Machine-learning estimates, not calculations

With ML-estimated r2SCAN+rVV10, we obtain for cubic AlP(100) on a hexagonal MoSe2(0001) substrate an ideal work of separation of 0.34 J m-2.

With ML-estimated r2SCAN+rVV10, we obtain for cubic ZrIr3(110) on a cubic SiGe(110) substrate (remark: this method failed a lab check: work of separation) an ideal work of separation of 4.91 J m-2.

With ML-estimated r2SCAN+rVV10, we obtain for C49-structured HfSi2(101) covered by Rh(111) (remark: this method has passed no lab check, and failed one on pairs that react) an ideal work of separation of 4.59 J m-2.

Calculations on tetragonal TiGa3(001) on a tetragonal YSi2(101) substrate with ML-estimated r2SCAN+rVV10 yield an ideal work of separation of 2.28 J m-2.

With ML-estimated r2SCAN+rVV10, we obtain for rock-salt ThP(100) on a tetragonal ZnSiAs2(110) substrate (remark: this method failed a lab check: work of separation) an ideal work of separation of 1.25 J m-2.

Calculations on rhombohedral B6As(10-11) on a MoSi2-type OsAl2(101) substrate with ML-estimated r2SCAN+rVV10 yield an ideal work of separation of 3.48 J m-2.

Calculations on C15 NdPt2(110) on a trigonal BeF2(10-11) substrate with ML-estimated r2SCAN+rVV10 (remark: this method failed a lab check: work of separation) yield an ideal work of separation of 1.09 J m-2.

With ML-estimated r2SCAN+rVV10, we obtain for I4/mmm TiAl3(112) on Fm-3m Th(111) an ideal work of separation of 2.56 J m-2.